Throughout this document, values are a machine-learned model's estimates of what the named functional would produce, not calculations or measurements. Some random noise has been added.

For an extra Zr atom between lattice sites at the plane of contact between CaSi (CrB type) and Si(110) (remark: an idealized interface), we find the ML-predicted r2SCAN interfacial segregation energy to be -0.9 eV.
We report the ML-predicted r2SCAN interface segregation energy (lowest-energy interface site minus semiconductor bulk site) for substitutional Sn on the Si site at the amorphous Hf0.9Si0.1O1.45N0.36/SiGe(001) interface (remark: an idealized interface; a learned potential made the glass) as about -0.4 eV.
ML-predicted r2SCAN puts the bulk-to-interface segregation energy for an interstitial W atom at an interface site in the Sb/Ge(001) stack (remark: an idealized interface) at -1.7 eV.
In this work, the segregation energy (energy change on moving the dopant from inside the semiconductor to its most stable interface site) for Bi on a host lattice site at the junction of ScRh (relaxed from COD 2310892) and Si(001) (remark: an idealized interface) at the ML-predicted r2SCAN level is -1.1 eV.
The segregation energy (final minus initial energy as the dopant leaves the semiconductor interior for the best interface site) obtained with ML-predicted r2SCAN for Bi substituting for Si at the buried interface of Pd3Pb-covered SiGe(001) (remark: an idealized interface) is -1.7 eV.
